# Properties predicted by machine learning for real and hypothetical materials

Compound; Space group; Case; Functional; Surface energy σ [J/m²]
AgCuGeSe3; P-1, #2; (010) facet; ML-DFT-r2SCAN; 0.2
Na2ZnBr4 (sodium zinc bromide); Pnma, #62; (102) facet; ML-DFT-r2SCAN; 0.2